Surrogate-model predictions

cubic Ir (111)/orthorhombic SrNbO<sub>3</sub> (010) interface / ML-estimated r2SCAN+rVV10 / work of separation 3.18 J/m²
tetragonal NbAs (001)/cubic LaPd<sub>3</sub> (111) interface / ML-estimated r2SCAN+rVV10 / work of separation 2.85 J/m²
orthorhombic SrV<sub>2</sub>O<sub>6</sub> (001)/hexagonal MoTe<sub>2</sub> (0001) interface / ML-estimated r2SCAN+rVV10 / work of separation 0.28 J/m²
orthorhombic Cr<sub>3</sub>C<sub>2</sub> (100)/L12 NbIr<sub>3</sub> (100) interface / ML-estimated r2SCAN+rVV10 / work of separation 5.75 J/m²
Pm-3m MgAg(111) on Fm-3m PrH2(110) / ML-estimated r2SCAN+rVV10 / work of separation 1.39 J/m²
cubic VN (100)/cubic Li<sub>2</sub>Se (110) interface / ML-estimated r2SCAN+rVV10 (remark: this method failed a lab check: work of separation) / work of separation 0.74 J/m²
cubic NiMnSb (100)/ε-Cu<sub>15</sub>Si<sub>4</sub> (100) interface / ML-estimated r2SCAN+rVV10 / work of separation 2.88 J/m²
Fm-3m RbI(100) on I41/amd SrCu2O2(100) / ML-estimated r2SCAN+rVV10 / work of separation 0.53 J/m²